Al1 Cr3 S8 Zn2 (space group R-3m, #166) / ML-r²SCAN / Poisson's coefficient ν: 0.279
C15H10MnO7 (space group C2/c, #15) / ML-r2SCAN+rVV10 / Poisson's coefficient ν: 0.320